crystal & method & remark & Young's modulus [GPa] \\
\hline
TeOxNy glass (O:N = 23:77) & ML-r2SCAN+rVV10 & a learned potential made the glass & 36.1 \\